Machine-learning estimates, not calculations

[estimated HSE06] HfSiO4 (space group I41/amd), +1 state of interstitially diffusing Pt, zircon-type: migration barrier = 0.85 eV
[estimated HSE06] β-Si3N4, single C atom replacing Si and Ta substituting for Si on neighbouring sites: pair binding energy (C_Si(+1) + Ta_Si(+1) → C_Si–Ta_Si(+2)) = 0.27 eV
[ML-estimated HSE06] 4H-SiC (space group P63mc), Ca_C substitution beside carbon replacing a silicon atom (remark: shallow levels aren't counted): +3/+2 thermodynamic level (from VBM) = 0.22 eV
[ML-HSE06] zinc-blende ZnS (space group F-43m), interstitial F next to interstitial F: defect-pair binding energy for F_i(0) + F_i(0) → F_i–F_i(0) = 1.29 eV